Estimated by a model fitted to DFT

[surrogate HSE06] monoclinic HfO2 [P21/c], single Mn interstitial as a nearest neighbour of Sc on the Hf sublattice: binding energy (positive if they attract) (Sc_Hf(-1) + Mn_i(+1) → Sc_Hf–Mn_i(0)) = 0.57 eV
[estimated HSE06] α-Al2O3, N_O-Ta_Al pair: binding energy (positive if they attract) (N_O(-1) + Ta_Al(-1) → N_O–Ta_Al(-2)) = -0.11 eV
[ML-HSE06] 4H-SiC, Sb_C-V_C pair (remark: shallow levels aren't counted): thermodynamic charge transition level (+3/+1) from the valence band = 1.07 eV
[estimated HSE06] wurtzite GaN, nearest-neighbor pair of tantalum at a gallium site and beryllium at a gallium site: binding energy (positive if they attract) (Be_Ga(-1) + Ta_Ga(+2) → Be_Ga–Ta_Ga(+1)) = 1.09 eV
[surrogate HSE06] quartz (SiO2) [P3221], Ca on Si's site next to interstitial Na (remark: shallow levels aren't counted): transition level below conduction band (0/-1) = 5.56 eV
[ML-HSE06] Hf0.5Zr0.5O2 in hafnia's polar orthorhombic form, with Hf and Zr in alternate (001) planes, N_O-P_O complex: pair binding energy (N_O(-1) + P_O(-1) → N_O–P_O(-2)) = -0.1 eV